Estimated by a model fitted to DFT

When the anti-rutile-type Ti2N(110)–Sc(0001) interface is calculated with ML-estimated r2SCAN+rVV10 (remark: this method has passed no lab check, and failed one on pairs that react), the interface separation energy is 2.8 J/m^2.
We ran ML-estimated r2SCAN+rVV10 on CuGaS2(101) covered by SiO2(101) (I-42d) and found that its work of separation per unit area is 1.7 J/m^2.
When cubic ZrO2(111) covered by HgI2(001) is calculated with ML-estimated r2SCAN+rVV10, the work of separation per unit area is 0.3 J/m^2.
When Cu(100) covered by YPo(100) is calculated with ML-estimated r2SCAN+rVV10, the work of separation per unit area is 1.6 J/m^2.